These calculated values have been blurred a little, so none is exact.

For interstitial chromium (Crᵢ) diffusion in zinc-blende ZnS (F4̄3m, q = +1, unpaired electrons: 5), we find the approximate r²SCAN energy barrier for three-dimensional migration to be about 0.48 eV.
For Va_Au-mediated Ga_Au diffusion in fcc Au (Fm3̄m), approximate r²SCAN gives the energy barrier for three-dimensional migration as about 0.1 eV.
According to approximate r²SCAN, the energy barrier for three-dimensional migration for Si migration by the interstitial mechanism in AlAs (F-43m, zinc-blende, charge 0) (remark: At the highest saddle the closed shell isn't the lowest electronic state; If the spin changes on the way, to 2 unpaired electrons, the barrier in r2SCAN could be as low as 0.52 eV) equals about 0.79 eV.
When interstitial copper (Cuᵢ) diffusion in bixbyite Y₂O₃ (Ia3̄, q = +1) (remark: The test that the top is a first-order saddle didn't settle) is treated with approximate HSE06, the energy barrier for three-dimensional migration is 1.13 eV.
As for interstitial tantalum (Taᵢ) diffusion in diamond-cubic Si (Fd3̄m, q = 0, unpaired electrons: 1) (remark: If the spin changes on the way, to 3 unpaired electrons, the barrier in r2SCAN could be as low as 2.43 eV; If the spin changes on the way, to 3 unpaired electrons, the barrier in HSE06 could be as low as 2.36 eV), the energy barrier for three-dimensional migration with approximate HSE06 comes out at 2.21 eV.
The table lists the approximate r²SCAN energy barrier for three-dimensional migration for Ca migration by the vacancy mechanism in GaSb (F-43m, zinc-blende, on Ga's site, paired with a vacancy of Ga, charge -4) (remark: The guest and the vacancy have formal charges of one sign, so they may repel, and be kept together only by the definition) as about 2.58 eV.
Note on interstitial silver (Agᵢ) diffusion in α-quartz GeO₂ (P3₁21, q = +1): migration energy along [0 0 1] with approximate r²SCAN is 0.53 eV.
Turning to F migration by the interstitial mechanism in SiO2 (P3221, α-quartz, charge -1), the approximate r²SCAN migration energy along [0 0 1] amounts to 0.32 eV.
Checked the approximate r²SCAN energy barrier for three-dimensional migration for interstitial boron (Bᵢ) diffusion in fcc Pt (Fm3̄m) and got about 1.2 eV.
Turning to interstitial nitrogen (Nᵢ) diffusion in zinc-blende InP (F4̄3m, q = 0, unpaired electrons: 1) (remark: In r2SCAN, at the highest saddle, a mostly filled level lies 0.20 eV above the host's conduction edge, so with that method's gap the defect may not hold this charge there), the approximate HSE06 energy barrier for three-dimensional migration amounts to 1.19 eV.
Modelling Sb migration by the interstitial mechanism in Ga2O3 (C2/m, β-phase, charge +3) with approximate HSE06, one finds that the migration energy along [0 1 0] is about 1.29 eV.
